Learned estimates of DFT results for real and hypothetical materials (not first-principles results).

ML-r²SCAN run on monoclinic SrHfV₂WO₁₁ (space group Cc), (010) surface plane finished: VBM depth below vacuum = 7.69 eV
ML-r2SCAN+rVV10 run on monoclinic RbK₃Sn₄TeS₅ (space group P2₁), (100) surface plane finished: VBM depth below vacuum = 4.38 eV